| formula | functional | electron injection barrier [eV] |
|---|---|---|
| interface between chromium(110) and orthorhombic perovskite-type calcium zirconate (001) | ML-r2SCAN+rVV10 with HSE06 band edges | 1.05 |